Estimated by a model fitted to DFT

According to ML-predicted HSE06 hybrid DFT, the O_N–Sr_B complex in h-boron nitride has a binding energy (positive if they attract) (between neutral defects) of 6.44 eV. According to surrogate HSE06 hybrid DFT, the As_Ge–Y_Ge complex in alpha-quartz germanium oxide (space group #152) has a binding energy (positive if they attract) (As_Ge(+1) + Y_Ge(+1) → As_Ge–Y_Ge(+2)) of 0.13 eV.